Rough figures, taken from calculations and perturbed at random

With approximate r²SCAN, we obtain for the rhenium–vacancy pair moving on the tantalum sublattice in cubic TaC (tantalum carbide) (Fm-3m, #225) (rock-salt) (remark: The lowest form has the vacancy as far from the guest as the definition allows, so they may repel, and be kept together only by the definition) a migration barrier for 3D diffusion of 4.31 eV. Calculations on Si migration by the vacancy mechanism in TiC (Fm-3m) (rock-salt, on Ti's site, paired with a vacancy of Ti) with approximate r²SCAN (remark: The C atoms round a vacancy of Ti can bond to each other in many ways, of which a search meets only some) yield a migration barrier for 3D diffusion of 5.88 eV. Calculations on the cobalt–vacancy pair moving on the titanium sublattice in hexagonal Ti (P6₃/mmc, #194) (hcp) with approximate r²SCAN (remark: The search reached its limit of time before it had tried every likely hop, so a lower path is likelier than usual) yield a migration barrier for 3D diffusion of 1.18 eV. With approximate r²SCAN, we obtain for Mn migration by the interstitial mechanism in GaSb (F-43m) (zinc-blende, charge +2, unpaired electrons: 5) a migration barrier for 3D diffusion of 0.79 eV. Calculations on the scandium–vacancy pair moving on the aluminum sublattice in monoclinic Al₂O₃ (aluminum oxide) (C2/m, #12) (θ-phase, charge state -3) with approximate r²SCAN yield a [0 1 0] migration barrier of 2.9 eV. With approximate HSE06, we obtain for N migration by the interstitial mechanism in CdTe (F-43m) (zinc-blende, charge +1, unpaired electrons: 2) a migration barrier for 3D diffusion of 0.72 eV. With approximate HSE06, we obtain for Sᵢ migration in monoclinic ZrO₂ (zirconium oxide) (P2₁/c, #14) (monoclinic, charge state -2) (remark: r2SCAN's barrier changed by +0.90 eV from the smaller supercell to the larger, so it may not be converged in the cell's size; The r2SCAN search in 240 sites also met a path whose top is at only about 1.1 eV) an E_mig within the (1 0 0) plane of 1.55 eV. Calculations on N migration by the vacancy mechanism in SiC (P63mc) (4H, on C's site, paired with a vacancy of C, charge +2, unpaired electrons: 1) with approximate r²SCAN yield an E_mig within the (0 0 1) plane of 4.41 eV. Calculations on Te migration by the vacancy mechanism in GaAs (F-43m) (zinc-blende, on As's site, paired with a vacancy of As, charge +2) with approximate r²SCAN (remark: The guest and the vacancy have formal charges of one sign, so they may repel, and be kept together only by the definition; The lowest form's or the saddle's largest moves, in the smaller cell and then in HSE06, add up to over 0.8 Å, so HSE06's value is less sure) yield a migration barrier for 3D diffusion of 3.14 eV. Calculations on He migration by the interstitial mechanism in ZnO (P63mc) (wurtzite, charge 0) with approximate r²SCAN yield a [0 0 1] migration barrier of 1.13 eV. Calculations on Siᵢ migration in cubic BN (F-43m, #216) (zinc-blende, charge state +2) with approximate r²SCAN yield a migration barrier for 3D diffusion of 4.69 eV. With approximate r²SCAN, we obtain for Geᵢ migration in tetragonal ZrSiO₄ (I4₁/amd, #141) (zircon-type, charge state 0) a [0 0 1] migration barrier of 0.08 eV.